Approximate values: calculated results with some random noise added.

With the approximate r2SCAN+rVV10 functional, the unrelaxed interfacial cleavage energy for monolayer GeSe on Pd(111) works out to 1.6 J m-2.
The entry for monolayer antimonene on Ru(10-11) (remark: the sheet didn't stay whole) records the approximate r2SCAN+rVV10 unrelaxed interfacial cleavage energy as about 3.55 J m-2.
With exchange and correlation described by approximate r2SCAN+rVV10, the unrelaxed interfacial cleavage energy for the Pd(100)/1L-PtTe2 contact is 2.1 J m-2.
Note that the approximate r²SCAN work of separation with slabs frozen at the interface geometry for a Hf3Ca/a-SiO2 stack (remark: a learned potential made the glass) is about 2.84 J m-2.
In the approximate r2SCAN+rVV10 description of monolayer HfS2 on HfN(100), the unrelaxed interfacial cleavage energy is about 1.9 J m-2.
The approximate r²SCAN prediction for the work of separation with slabs frozen at the interface geometry of a Zn3Pt/a-HfO2 stack (remark: a learned potential made the glass) is 1.2 J m-2.
[approximate r²SCAN] The work of separation with slabs frozen at the interface geometry for W3Zr on amorphous Al2O3 (remark: a learned potential made the glass) is about 2.90 J m-2.
Property: work of separation with slabs frozen at the interface geometry; system: a crystalline Ag/a-Al2O3 stack, with 2 interfacial O atoms per nm² (remark: a learned potential made the glass); approximate r²SCAN value: 1.81 J m-2.
For the work of separation with slabs frozen at the interface geometry of a crystalline MoTaN2/a-HfSiO4 stack, with 7 interfacial O atoms per nm² (remark: a learned potential made the glass), approximate r²SCAN yields 2.60 J m-2.
Result for a TaW/a-ZrO2 stack (remark: a learned potential made the glass), approximate r²SCAN level, work of separation with slabs frozen at the interface geometry: 3.34 J m-2.
Applied to a largely disordered Ca3Nb/a-Al2O3 stack, with 4.5 interfacial O atoms per nm² (remark: a learned potential made the glass), approximate r²SCAN gives the work of separation with slabs frozen at the interface geometry as about 2.9 J m-2.
